formula & space group & case & method & remark & result \\
\hline
F-43m ScNiBi(110)/P4/mbm KAlF4(001) interface & - & - & ML-r2SCAN+rVV10 & this method failed a lab check & ideal work of separation 0.21 J/m² \\
NiCuAl2 & Fm-3m & - & ML-DFT-r2SCAN & - & modulus of rigidity (G) 71 GPa \\
Co4PtAl5 & P4/mmm & - & ML-DFT-r2SCAN & - & modulus of rigidity (G) 113 GPa \\
Au7S4 & Pnma & (101) face & ML-DFT-r2SCAN & - & surface formation energy 0.35 J/m² \\